RbK2ZnBr5 (space group I4/mcm); ML-r2SCAN+SOC; r2SCAN-calculated gap including spin-orbit effects 4.06 eV